Estimates for ideal, clean interfaces

At the surrogate r²SCAN+rVV10 level, Ba (110)/Zr-terminated Zr2SnC (0001) (211 MAX structure) (remark: this method has passed no lab check, and failed one on pairs that react) shows an interfacial cleavage energy of 1.6 J/m2.
According to surrogate r²SCAN+rVV10, Ni (111)/Ta2B (101) (CuAl2 structure) (remark: this method has passed no lab check, and failed one on pairs that react) has an interfacial cleavage energy of 4.6 J/m2.
According to surrogate r²SCAN+rVV10, hexagonal Nb3Te4 (10-10) on cubic ZnS (110) (remark: this method failed a lab check: work of separation) has a work of separation (WoS) of 1 J/m2.
At the surrogate r²SCAN+rVV10 level, ZrSi2-type HfGe2 (010) on orthorhombic BaZnF4 (110) (remark: this method failed a lab check: work of separation) shows a work of separation (WoS) of 1.4 J/m2.
At the surrogate r²SCAN+rVV10 level, cubic NaBr (100) on trigonal BaMg2Sb2 (0001) shows a work of separation (WoS) of 0.4 J/m2.
According to surrogate r²SCAN+rVV10, Pmmn Cu3Sn(001) on P42/mmc PtS(101) (remark: this method failed a lab check: work of separation) has a work of separation (WoS) of 1.5 J/m2.
At the surrogate r²SCAN+rVV10 level, Ir(001) on Ta-ended Ta2B(001) (CuAl2 structure) (remark: this method has passed no lab check, and failed one on pairs that react) shows an interfacial cleavage energy of 6.6 J/m2.
According to surrogate r²SCAN+rVV10, fcc Pd (110) on rock-salt NiO (100) (remark: this method failed a lab check: work of separation) has a work of separation (WoS) of 1.6 J/m2.
According to surrogate r²SCAN+rVV10, orthorhombic Cu2SnTe3 (010) on cubic Nb3Sn (110) has a work of separation (WoS) of 2.8 J/m2.
According to surrogate r²SCAN+rVV10, Sr (001)/KTaO3 (110) (cubic perovskite structure) (remark: this method failed a lab check: a work of adhesion's change between two substrates) has an interfacial cleavage energy of 1.1 J/m2.
According to surrogate r²SCAN+rVV10, R-3c PrAlO3(10-14) on Pbca HfO2(010) has a work of separation (WoS) of 2.4 J/m2.
At the surrogate r²SCAN+rVV10 level, Ce(001) on Mo-ended Mo3Si(110) (A15 structure) (remark: this method has passed no lab check, and failed one on pairs that react) shows an interfacial cleavage energy of 3.9 J/m2.
According to surrogate r²SCAN+rVV10, cubic CoSi2 (110) on hexagonal YCu5 (10-10) has a work of separation (WoS) of 3.2 J/m2.
At the surrogate r²SCAN+rVV10 level, cubic TiN (100) on rock-salt SrPo (100) (remark: this method failed a lab check: work of separation) shows a work of separation (WoS) of 0.6 J/m2.
At the surrogate r²SCAN+rVV10 level, rhombohedral Bi4Se3 (0001) on cubic Cs2PtCl6 (111) (remark: this method failed a lab check: work of separation) shows a work of separation (WoS) of 0.3 J/m2.
At the surrogate r²SCAN+rVV10 level, Sc(0001) on HfO2(101) (tetragonal zirconia structure) (remark: this method failed a lab check: a work of adhesion's change between two substrates) shows an interfacial cleavage energy of 2.2 J/m2.
According to surrogate r²SCAN+rVV10, ε-Cu15Si4 (100) on cubic SrS (100) (remark: this method failed a lab check: work of separation) has a work of separation (WoS) of 1 J/m2.
According to surrogate r²SCAN+rVV10, P6222 TaGe2(0001) on P-6m2 LiPd(10-10) has a work of separation (WoS) of 3.1 J/m2.
According to surrogate r²SCAN+rVV10, bcc Nb (100) on cubic ZnSe2 (100) (remark: this method failed a lab check: work of separation) has a work of separation (WoS) of 3.7 J/m2.
According to surrogate r²SCAN+rVV10, body-centered tetragonal In (110) on ε-GaSe (0001) (remark: this method failed a lab check: work of separation) has a work of separation (WoS) of 0.3 J/m2.
According to surrogate r²SCAN+rVV10, bcc Ta (100) on rock-salt LuN (100) (remark: this method failed a lab check: work of separation) has a work of separation (WoS) of 4.1 J/m2.
According to surrogate r²SCAN+rVV10, fcc Ni (111) on tetragonal Zr2Si (101) has a work of separation (WoS) of 3.8 J/m2.
At the surrogate r²SCAN+rVV10 level, cubic Ta3Al2C (100) on tetragonal WSi2 (001) shows a work of separation (WoS) of 4.3 J/m2.
According to surrogate r²SCAN+rVV10, orthorhombic Ta5B6 (010) on monoclinic Ta2Te3 (20-1) has a work of separation (WoS) of 1 J/m2.
According to surrogate r²SCAN+rVV10, Ti (0001)/MoSi-terminated Mo3Si (001) (A15 structure) (remark: this method has passed no lab check, and failed one on pairs that react) has an interfacial cleavage energy of 4.7 J/m2.
At the surrogate r²SCAN+rVV10 level, cubic Ti2C (100) on L12 ThRh3 (110) shows a work of separation (WoS) of 4.8 J/m2.
At the surrogate r²SCAN+rVV10 level, C15 ScNi2 (110) on CsCl-type PrCd (111) shows a work of separation (WoS) of 2.9 J/m2.
At the surrogate r²SCAN+rVV10 level, Pnma La2TiO5(100) on Fm-3m NaI(110) shows a work of separation (WoS) of 0.6 J/m2.
According to surrogate r²SCAN+rVV10, cubic MgPd (110) on cubic SnF3 (110) (remark: this method failed a lab check: work of separation) has a work of separation (WoS) of 1.8 J/m2.
At the surrogate r²SCAN+rVV10 level, CrB-type TaB (111) on cubic TmAu (110) shows a work of separation (WoS) of 3.1 J/m2.
At the surrogate r²SCAN+rVV10 level, Ni (111)/Ta-terminated Ta2AlC (0001) (211 MAX structure) (remark: this method has passed no lab check, and failed one on pairs that react) shows an interfacial cleavage energy of 5.4 J/m2.
According to surrogate r²SCAN+rVV10, Ti (0001)/B-terminated ReB2 (0001) (rhenium diboride structure) (remark: this method has passed no lab check, and failed one on pairs that react) has an interfacial cleavage energy of 7.3 J/m2.